# Surrogate-model predictions for possibly hypothetical materials (not calculations)

Calculations on melt-quenched amorphous zirconium titanium tantalum lutetium oxide (Zr0.53Ti0.25Ta0.17Lu0.05O2.06) with ML-r2SCAN (remark: a learned potential made the glass) yield a static dielectric constant of 23.4. Calculations on amorphous Ti82Co18 oxynitride with 25% N with ML-r2SCAN (remark: a learned potential made the glass) yield a static dielectric constant of 31.9. Calculations on melt-quenched amorphous silicon aluminum potassium oxide (Si0.64Al0.22K0.14O1.68) with ML-r2SCAN (remark: a learned potential made the glass) yield a static dielectric constant of 5.12. Calculations on melt-quenched amorphous Se-S-Ge-Si (32 at.% S, 13 at.% Ge and 7 at.% Si, balance Se) with ML-r2SCAN (remark: a learned potential made the glass) yield a static dielectric constant of 6.24. Calculations on amorphous Ga68Zn32 oxide with ML-r2SCAN (remark: a learned potential made the glass) yield a static dielectric constant of 11.6. Calculations on amorphous Zr51Mo49 oxynitride with 42% N with ML-r2SCAN (remark: a learned potential made the glass) yield a static dielectric constant of 25.7. With ML-r2SCAN, we obtain for melt-quenched amorphous tantalum yttrium aluminum oxide (Ta0.48Y0.38Al0.14O1.98) (remark: a learned potential made the glass) a static dielectric constant of 17.7. With ML-r2SCAN, we obtain for melt-quenched amorphous potassium tantalum oxide (K0.56Ta0.44O1.38) (remark: a learned potential made the glass) a static dielectric constant of 10.9. Calculations on amorphous Si70Al15Sr15 oxynitride with 27% N with ML-r2SCAN (remark: a learned potential made the glass) yield a static dielectric constant of 7.27. With ML-r2SCAN, we obtain for melt-quenched amorphous P-Ge-S (31 at.% Ge and 27 at.% S, balance P) (remark: a learned potential made the glass) a static dielectric constant of 13.6. Calculations on amorphous Te66Ti34 oxide with ML-r2SCAN (remark: a learned potential made the glass) yield a static dielectric constant of 24.1. Calculations on amorphous Ge38Ga20Se30Te12 with ML-r2SCAN (remark: a learned potential made the glass) yield a static dielectric constant of 19.2. With ML-r2SCAN, we obtain for melt-quenched amorphous zinc tungsten germanium oxide (Zn0.73W0.2Ge0.07O1.47) (remark: a learned potential made the glass) a static dielectric constant of 13.0. With ML-r2SCAN, we obtain for melt-quenched amorphous Si14.6Nb12.1P5.1O60N8.2 (remark: a learned potential made the glass) a static dielectric constant of 8.9. Calculations on melt-quenched amorphous aluminum zirconium indium oxide (Al0.45Zr0.41In0.14O1.705) with ML-r2SCAN (remark: a learned potential made the glass) yield a static dielectric constant of 15.6. With ML-r2SCAN, we obtain for melt-quenched amorphous (La0.53Al0.47)2O3 (remark: a learned potential made the glass) a static dielectric constant of 17.7.